Q: What does ML-r2SCAN meta-GGA give for WC/Si(001), with Mo segregation?
A: The areal energy density of the interface is 2.11 J m⁻².

Task: estimate the ML-r2SCAN meta-GGA result for LaPd3/CdS(10-10).
Answer: areal energy density of the interface -0.38 J m⁻²

Task: estimate the ML-r2SCAN meta-GGA result for Zr2Pd/InGaAs2(001).
Answer: areal energy density of the interface -0.47 J m⁻²

Q: What does ML-r2SCAN meta-GGA give for TaCr2/Si(001), with Bi segregation?
A: The areal energy density of the interface is 1.06 J m⁻².